Q: What does ML-r2SCAN+rVV10 shifted to the HSE06 gap give for C$_3$H$_{15}$Br$_3$MnNO$_3$P (P2$_1$)?
A: The static refractive index n(0) is 1.67.

Q: What does ML-r2SCAN shifted to the HSE06 gap with spin–orbit coupling give for Na$_4$CuU$_3$N$_8$ (R-3m)?
A: The static refractive index n(0) is 2.66.

Task: estimate the ML-r2SCAN+rVV10 shifted to the HSE06 gap result for PtSe$_2$Cl$_6$ (P-1).
Answer: static refractive index n(0) 2.22

Q: What does ML-r2SCAN shifted to the HSE06 gap give for HfTiO4 (C2/m)?
A: The static refractive index n(0) is 2.07.

Task: estimate the ML-r2SCAN+U shifted to the HSE06 gap result for V$_3$Cr$_2$TaO$_9$ (Ama2).
Answer: static refractive index n(0) 2.48

Task: estimate the ML-r2SCAN+rVV10 shifted to the HSE06 gap result for B$_5$H$_4$Ca$_2$N$_4$ (P-1).
Answer: static refractive index n(0) 1.94

Q: What does ML-r2SCAN shifted to the HSE06 gap with spin–orbit coupling give for barium chloroiodide (P4/nmm)?
A: The static refractive index n(0) is 1.92.

Q: What does ML-r2SCAN shifted to the HSE06 gap with spin–orbit coupling give for Pb$_2$CaS$_3$ (Immm)?
A: The static refractive index n(0) is 3.17.

Task: estimate the ML-r2SCAN+rVV10 shifted to the HSE06 gap result for ScAgTeS (R-3m).
Answer: static refractive index n(0) 3.05

Task: estimate the ML-r2SCAN shifted to the HSE06 gap result for CuHfSbO$_6$ (P4$_2$nm).
Answer: static refractive index n(0) 2.36

Task: estimate the ML-r2SCAN+rVV10 shifted to the HSE06 gap result for LaBeHIF$_3$ (C2).
Answer: static refractive index n(0) 1.82

Task: estimate the ML-r2SCAN+U shifted to the HSE06 gap result for zinc manganite (I4$_1$/a).
Answer: static refractive index n(0) 2.21

Q: What does ML-r2SCAN+U shifted to the HSE06 gap give for CaCoO(AsO$_4$) (P2$_1$2$_1$2$_1$)?
A: The static refractive index n(0) is 2.07.

Task: estimate the ML-r2SCAN shifted to the HSE06 gap result for KAsSeO6 (P312).
Answer: static refractive index n(0) 1.75

Task: estimate the ML-r2SCAN shifted to the HSE06 gap result for Mg13Ta3Si8O36 (P1).
Answer: static refractive index n(0) 1.77

Q: What does ML-r2SCAN+rVV10 shifted to the HSE06 gap give for C$_{11}$H$_8$SrNO (P-1)?
A: The static refractive index n(0) is 1.89.